# Machine-learning estimates for possibly hypothetical materials (not simulated directly)

- BaCu₂SiS₄ (I222): ML-r2SCAN meta-GGA hole mass 0.62 m_e
- Rb₂CrICl₃ (Aea2): ML-r2SCAN+U+rVV10 hole mass 1.78 m_e
- H₃₃C₂₆Se₃NO₁₀ (P2₁/m): ML-r2SCAN+rVV10 hole mass 7.8 m_e
- LiZnHAs2O7 (R3): ML-r2SCAN meta-GGA hole mass 5.1 m_e
- C₄H₄As₆O₂ (P2₁/c): ML-r2SCAN+rVV10 hole mass 1.69 m_e
- Y₄TiO₄S₄ (C2/m): ML-r2SCAN meta-GGA hole mass 1.04 m_e
- SrYTiN₃ (C2/c): ML-r2SCAN meta-GGA hole mass 0.87 m_e
- Cs₂PbCeSe₄ (P2/m): ML-r2SCAN+rVV10 hole mass 0.92 m_e
- Gd₄Cr₄SiO₂₀ (C2/m): ML-r2SCAN meta-GGA hole mass 8.3 m_e
- Y₄Zr₂ScTlN₂O₁₀ (P6̄m2): ML-r2SCAN meta-GGA hole mass 1.72 m_e
- zinc tin trioxide (P6₃): ML-r2SCAN meta-GGA hole mass 4.6 m_e
- K₂LiCaCl₅ (Cmc2₁): ML-r2SCAN+rVV10 hole mass 5.0 m_e
- KHSO4 (Pc): ML-r2SCAN meta-GGA hole mass 17.9 m_e
- KSr2Cl5 (Immm): ML-r2SCAN+rVV10 hole mass 3.3 m_e
- Cs₂UBr₅F (Cm): ML-r2SCAN+U hole mass 18.3 m_e
- C15H19NO4S (P21): ML-r2SCAN+rVV10 hole mass 12.0 m_e